Estimated by a model fitted to DFT

Task: estimate the ML-HSE06 result for migration of the N_C–V_C pair in 4H-SiC (triply negative).
Answer: migration barrier 3.69 eV